ML-r2SCAN with HSE06 band edges gives Cr incorporated on the Zn sublattice (CrZn) in As1 P3 Si2 Zn2 (C2) (remark: further charges may be stable) a donor level (+1/0) above E_v of 0.50 eV. ML-HSE06 gives Mo incorporated on the Cl sublattice (MoCl) in Cl1 F2 Lu3 O9 Ti3 (C2/m) (remark: further charges may be stable) a donor level (+1/0) above E_v of 3.18 eV.